Surrogate-model predictions

Q: What does ML-hybrid DFT (HSE06) give for the Cl_C–Ta_C pair in 4H-silicon carbide [P6_3mc, #186] (remark: shallow levels aren't counted)?
A: The (0/+1) thermodynamic transition level above the valence band edge is 2.32 eV.

Q: What does ML-estimated hybrid DFT (HSE06) give for the O_N–K_i pair in gallium nitride?
A: The association energy for O_N⁺¹ + K_i⁺¹ + 2 e⁻ → (O_N–K_i)⁰ (positive = bound) is -0.16 eV.